Machine-learned estimates follow: all values approximate what the named method would give, and none is a calculation or measurement. Some random noise has been added.

This section concerns the first-neighbour pair formed by an interstitial Co atom and an interstitial Sc atom in silicon (remark: all defects neutral), whose binding energy in ML-estimated HSE06 is 1.3 eV.
For the segregation energy per dopant atom for the Ti2N/Si(001) heterointerface hosting Te at a site normally held by Si (remark: an idealized interface), the ML-estimated r2SCAN value is -2.4 eV.
For the binding energy of the added interstitial for a monovacancy with four S substituted in its first shell in Ge with an interstitial Fe atom attached (remark: all defects neutral), the ML-estimated HSE06 value is 1.7 eV.
The ML-estimated r2SCAN+rVV10 number for the relaxed separation energy per unit area of NiAl(110) bonded to WB(110) (α-MoB structure) with 8.9 atoms/nm² of B in between (remark: this method has passed no lab check, and failed one on pairs that react) is about 3.2 J/m².
For Cu(111) on X1 oxyorthosilicate-type La2SiO5(100) with B impurities at 4.8e14 cm⁻² between them (remark: not checked against measurements), the relaxed separation energy per unit area expected from ML-estimated r2SCAN is 1.1 J/m².
The ML-estimated HSE06 result for the interstitial binding energy (relative to the existing neutral cluster and a distant neutral interstitial, positive if bound) of the defect in silicon made by adding interstitial Ta to a complex of one vacancy and four In on adjoining lattice sites is about 1.5 eV.
With exchange and correlation described by ML-estimated HSE06, the defect-pair binding energy (all species neutral, positive for attraction) for vanadium at a site normally held by Ga and one Co atom in an interstitial position side by side in zinc-blende GaAs is 1.96 eV.
The predicted energy of segregation (dopant at the optimal interface site minus dopant in the semiconductor) for ScPd3 on Si(111) with one Ge atom in place of a host Si atom at the interface (remark: an idealized interface), using ML-estimated r2SCAN, is 0.0 eV.
